# A fitted model's guesses (not simulated directly)

According to ML-r²SCAN+U+rVV10, NiNaRb₂Cl₆ (P-3m1) has a spin polarisation of current of 100 %. According to ML-r²SCAN+U, MnIr2Se6 (P321) has a spin polarisation of current of 57 %. According to ML-DFT-r2SCAN, Co₃Mo₃B₄ (Amm2) has a spin polarisation of current of -3 %. At the ML-DFT-r2SCAN level, RuMgSrO₄ (I4mm) shows a spin polarisation of current of -94 %. At the ML-DFT-r2SCAN level, SnNi₂₃Co₈ (P4/mmm) shows a spin polarisation of current of 68 %. According to ML-DFT-r2SCAN, Po₄Os₃PtO₄ (Pm) has a spin polarisation of current of -1 %. At the ML-DFT-r2SCAN level, ZnPtNi₁₄ (Amm2) shows a spin polarisation of current of 56 %. At the ML-DFT-r2SCAN level, GaCoY (I4mm) shows a spin polarisation of current of 36 %. According to ML-DFT-r2SCAN, Fe₂EuSb₂ (I4/mmm) has a spin polarisation of current of 25 %. According to ML-DFT-r2SCAN, Mn10CrMo (P4/nmm) has a spin polarisation of current of 2 %. According to ML-DFT-r2SCAN, FePtRe₁₄ (Cmmm) has a spin polarisation of current of -7 %. According to ML-DFT-r2SCAN, Mn₃V₃B₄ (Amm2) has a spin polarisation of current of -10 %. At the ML-DFT-r2SCAN level, Mn₆Ge₄Te₅ (P-6) shows a spin polarisation of current of 28 %. At the ML-DFT-r2SCAN level, TiNiPdZn (I-4m2) shows a spin polarisation of current of 4 %. At the ML-DFT-r2SCAN level, Rh₆FeRe (P4/mmm) shows a spin polarisation of current of -5 %. According to ML-DFT-r2SCAN, Ca2Ni3Co (R-3m) has a spin polarisation of current of 21 %. At the ML-DFT-r2SCAN level, GaNi₂TcTi₂ (P-3m1) shows a spin polarisation of current of 12 %. At the ML-r²SCAN+rVV10 level, Mn₈CaSe₁₆ (P-3m1) shows a spin polarisation of current of 99 %. At the ML-r²SCAN+U level, BaMn₃B₄Si₁₂ (R32) shows a spin polarisation of current of -38 %. According to ML-DFT-r2SCAN, Cu₄Ba₂GeSb₃ (P-4m2) has a spin polarisation of current of 5 %. According to ML-DFT-r2SCAN, InAu₁₄Cr (Amm2) has a spin polarisation of current of 3 %. According to ML-r²SCAN+rVV10, Ga₂Cr₃LaTe₉ (P4/mmm) has a spin polarisation of current of 10 %. At the ML-DFT-r2SCAN level, Mn₅WTa₄ (P4/mmm) shows a spin polarisation of current of -7 %. At the ML-DFT-r2SCAN level, MnSr₂H₆ (Fm-3m) shows a spin polarisation of current of -98 %. According to ML-DFT-r2SCAN, TlMn₂S₄ (Fd-3m) has a spin polarisation of current of 97 %. According to ML-DFT-r2SCAN, Ni₃AsN (Pm-3m) has a spin polarisation of current of 16 %. At the ML-DFT-r2SCAN level, RhCu₅Fe₆ (Cmmm) shows a spin polarisation of current of 55 %. According to ML-DFT-r2SCAN, Rh₆PtNi₂Ga₃ (P-3m1) has a spin polarisation of current of 36 %. According to ML-DFT-r2SCAN, NiRe5Te8 (F-43m) has a spin polarisation of current of 3 %. At the ML-r²SCAN+rVV10 level, Ag₂CuRa₆S₉ (C2/c) shows a spin polarisation of current of -31 %. At the ML-DFT-r2SCAN level, B₄Ni₂Zn₅ (P2/m) shows a spin polarisation of current of 13 %. According to ML-DFT-r2SCAN, Ni₂GdO₄ (Cmmm) has a spin polarisation of current of 92 %.